Formula & Space group & Case & Method & Remark & Result \\
\hline
fcc Al (110) contact to rhombohedral FeBO3 (0001) & - & - & ML-r2SCAN+rVV10 with HSE06 band edges & this method failed a lab check & n-type SBH 0.93 eV \\
Sc3Hf2TiN6 & C2/m & (111) surface & ML-DFT-r2SCAN & - & surface energy σ 2.11 J/m^2 \\